Estimates, from a fitted model

# ML-estimated elastic constant C11 [GPa]
NdO₁₀PSi₃, 190
AgCo0.95Fe0.05O2.06, 270
tetragonal Ge₂HoNNi₂ (I4/mmm), 240
K₁₄Nb₂AlAs₉, 34
AgH, 80
YTm, 79
LaRu₄Sb₇.₂P₄.₈, 210
CrGe₂, 210
V0.85Cr0.15, 250
BaI0.99H0.01F, 58
TiZn, 150
DyIn2BrO4, 180
Rb3Al2FeF12, 100
Fe0.78Ni0.22, 170
KBaF3, 77
As0.9Bi0.1, 120
K₆Sn₃TlCl₁₉, 22
cubic ZrNi₁₂ (Fm3̄m), 270
trigonal Sr₃P₂S₈ (P3̄m1), 60
MnRh2Si, 260
NiSe0.9F0.1 (P63mc), 150
Cd(ReO₄)₂, 48
LiCd₂I₅, 24
Cu₄Os, 240